trigonal TlCu3S2 [P-3m1, no. 164] / ML-r2SCAN+rVV10 (remark: without LO-TO splitting) / ω_max(Γ) 412 cm-1
Na2Ge3P3 [C2/m], interstitial Ni, in the growth that favours it most / ML-r2SCAN with HSE06 band edges (remark: further charges may be stable) / formation energy with the Fermi level at midgap 1.39 eV